However they are worded, all statements below give machine-learned estimates of the named method's results, not calculations or measurements. Some random noise has been added.

Evaluating the relaxed work of separation for the Cd(0001)/Al-ended 211 MAX-type Ti2AlN(0001) interface after the addition of 7.5 S atoms per square nanometre (remark: this method has passed no lab check, and failed one on pairs that react) with ML-estimated r2SCAN+rVV10 gives 0.28 J/m².
ML-estimated HSE06 | the Sc-on-W substitution and a single F atom replacing S in adjacent positions in the bulk 2H-WS2 lattice (remark: all defects neutral) | pairwise binding energy | about 1.7 eV
Property: association energy (energy released on pairing, with all species neutral); system: the S-on-Ge substitution directly beside Ga at a site normally held by Si in SiGe, ordered as zinc blende (the real alloy is random); ML-estimated HSE06 value: 1.9 eV.
Our ML-estimated HSE06 estimate of the binding energy (drop in energy from two distant neutral defects to one neutral pair) for the nearest-neighbour configuration of a single Ta interstitial and a vacant O site in orthorhombic Si2N2O is 3.4 eV.
For a system consisting of W at an interstitial site bound to a vacancy whose nearest neighbours include two Zn in germanium (remark: all defects neutral), the ML-estimated HSE06 interstitial trapping energy is about 2.6 eV.
Applied to Zn at an interstitial site and Br occupying one N site in adjacent positions in the AlN lattice (remark: all defects neutral), ML-estimated HSE06 gives the defect-defect binding energy as -1.04 eV.
